Machine-learning estimates, not calculations

Within estimated r2SCAN+rVV10, Pt(111) on YF3(111) (remark: this method failed a lab check: a work of adhesion's change between two substrates) is found to have a work of separation of 0.59 J/m².
cubic CsBr(100) grown on CsCl-type TlCl(100) was studied in estimated r2SCAN+rVV10, where its work of separation equals 0.35 J/m².
Within estimated r2SCAN+rVV10, tetragonal CoSn2(100) grown on hexagonal Nb2GaC(0001) is found to have a work of separation of 3.06 J/m².
hexagonal NbSi2(0001) grown on trigonal HfS2(0001) was studied in estimated r2SCAN+rVV10 (remark: this method failed a lab check: work of separation), where its work of separation equals 0.78 J/m².
Fd-3m ScNi2(100) on P63/mmc Co(0001) was studied in estimated r2SCAN+rVV10, where its work of separation equals 3.73 J/m².
Within estimated r2SCAN+rVV10, rhombohedral Zr3O(0001) grown on hexagonal SrAg5(0001) is found to have a work of separation of 2.97 J/m².
Fm-3m Ca(100) on R-3c PrAlO3(01-12) was studied in estimated r2SCAN+rVV10 (remark: this method failed a lab check: work of separation), where its work of separation equals 1.39 J/m².
Within estimated r2SCAN+rVV10, perovskite LaLuO3(100) grown on cubic BaZrO3(110) is found to have a work of separation of 2.81 J/m².